BaMg5Ga2 (space group Immm); ML-DFT-r2SCAN; resistivity ρ at 300 K: 24.6 uOhm cm
La2Ag2Sn (space group Immm); ML-DFT-PBEsol; resistivity ρ at 300 K: 77 uOhm cm
Rb8NaMg2Cu2Sn2 (space group P-6m2); ML-DFT-r2SCAN; resistivity ρ at 300 K: 48 uOhm cm
Yb2OsB6 (space group Pbam); ML-DFT-r2SCAN; resistivity ρ at 300 K: 51 uOhm cm